Learned estimates of DFT results for possibly hypothetical materials (not simulated directly)

ML-r²SCAN+rVV10 gives Ni3O (Cmme) a bulk modulus of 165 GPa.